Formula  Functional  Remark  Young's modulus [GPa]
a-Ta₂O₅–Al₂O₃–Bi₂O₃ (55 mol% Ta₂O₅, 39 mol% Al₂O₃, 6 mol% Bi₂O₃)  ML-r²SCAN+rVV10  a learned potential made the glass  100
amorphous Zr56Y44 oxynitride with 93% N  ML-r²SCAN+rVV10  a learned potential made the glass  130
a-Te₅₃S₃₂Ta₁₅  ML-r²SCAN+rVV10  a learned potential made the glass  23.0
a-SiO₂–Nb₂O₅–P₂O₅ (83.7 mol% SiO₂, 11 mol% Nb₂O₅, 5.2 mol% P₂O₅)  ML-r²SCAN+rVV10  a learned potential made the glass  59
a-Se₆₀Si₂₆Sb₁₄  ML-r²SCAN+rVV10  a learned potential made the glass  15.0
a-Sb₄₈S₄₁Te₇As₄  ML-r²SCAN+rVV10  a learned potential made the glass  22.0
a-ZnO–SiO₂–WO₃–MgO (50 mol% ZnO, 30 mol% SiO₂, 14 mol% WO₃, 6 mol% MgO)  ML-r²SCAN+rVV10  a learned potential made the glass  71
amorphous Si66Y34 oxynitride with 35% N  ML-r²SCAN+rVV10  a learned potential made the glass  121
amorphous Ge37Sb8Se55  ML-r²SCAN+rVV10  a learned potential made the glass  24.2
a-Se₇₅Te₁₅As₁₀  ML-r²SCAN+rVV10  a learned potential made the glass  13.7
a-ZnO-TeO₂ (molar ratio 78:22)  ML-r²SCAN+rVV10  a learned potential made the glass  72
a-As₄₉Te₂₂Se₂₀Ge₉  ML-r²SCAN+rVV10  a learned potential made the glass  20.5
a-ZnO-SnO₂-In₂O₃ (molar ratio 60.2:37.8:2)  ML-r²SCAN+rVV10  a learned potential made the glass  112
a-Zr₀.₃₂Al₀.₂₉Si₀.₂₉B₀.₁O₁.₂₂N₀.₃₉  ML-r²SCAN+rVV10  a learned potential made the glass  126
a-ZnO–SnO₂–Ga₂O₃–WO₃ (49.2 mol% ZnO, 26.2 mol% SnO₂, 9.3 mol% Ga₂O₃, 15.3 mol% WO₃)  ML-r²SCAN+rVV10  a learned potential made the glass  94
a-B₀.₄₂Al₀.₃₂Si₀.₂₆O₀.₈₈N₀.₅  ML-r²SCAN+rVV10  a learned potential made the glass  114